Learned estimates of DFT results:

formula & symmetry & case & theory & remark & result \\
\hline
glassy Al$_{0.49}$La$_{0.44}$Si$_{0.07}$O$_x$ & - & - & ML-r²SCAN & a learned potential made the glass & formation energy -3.39 eV/atom \\
Bi$_5$La$_3$O$_8$At$_4$Cl$_4$ & No. 25 & silicon substitutional on bismuth & an ML model of the study of a defect (r2SCAN+rVV10, against HSE06's band edges, with one trapped carrier's self-interaction removed) & further charges may be stable & defect's formation energy in mid-gap, under the growth that favours it 2.86 eV \\
antifluorite K$_2$S(110) grown on cubic CuCl(110) & - & - & ML-r2SCAN+rVV10 with HSE06 band edges & - & valence offset (film less substrate) -0.87 eV \\
CrYLaO$_6$ & No. 1 & - & ML-GW (G₀W₀@HSE06) & - & estimated band gap 4.42 eV \\
Rh$_2$Si/O-terminated diamond(110) interface & - & - & ML-r2SCAN with HSE06 band edges & this method failed a lab check & electron barrier 3.56 eV \\
Y$_3$Si$_5$/AlN(10-10) interface & - & - & ML-r²SCAN & - & interface energy 1.46 J/m² \\
α-In$_2$Se$_3$ monolayer (tetrahedral In down) on a Co(10-10) electrode & - & - & ML-r2SCAN+rVV10 & - & unrelaxed work of separation 3.02 J/m² \\
AgSi$_2$P$_3$ & No. 9 & erbium substitutional on silver & ML-HSE & further charges may be stable; 4f levels left out & transition level above valence band (+1/0) 0.87 eV \\
FeSi2In & Fm-3m & - & ML-r²SCAN & - & phonon-limited resistivity at 300 K 26.3 μΩ cm \\
orthorhombic Zn$_2$SnO$_4$(101) [spinel (111)] grown on As$_2$Sn$_3$(001) [C2/m], lattice match 2 & - & - & ML-r2SCAN+rVV10 with HSE06 band edges & - & valence offset (film less substrate) -2.54 eV \\
Nd2MnNiMo3O15 & Cc & - & ML-HSE & - & electronic permittivity 4.19 \\
Y3VAg4Se8 & Cm & - & ML-r²SCAN & - & bulk modulus 55 GPa \\